At the ML-r2SCAN level, hexagonal Hf10In3Sb3 in P-62m shows a predicted band gap of 0.00 eV.
According to ML-r²SCAN+U, CuMgV2O7 in P2/c has a predicted band gap of 2.04 eV.
At the ML-r2SCAN level, triclinic Li6Nb2O7 in P-1 shows a predicted band gap of 0.38 eV.
At the ML-r²SCAN+rVV10 level, monoclinic CaAs2 in Pc shows a predicted band gap of 0.40 eV.